Estimates for ideal, clean interfaces

We ran ML-estimated r2SCAN+rVV10 on orthorhombic PdGe(011) deposited on orthorhombic InVO₄(011) (remark: this method failed a lab check: work of separation) and found that its work of separation W_sep is 1 J/m^2.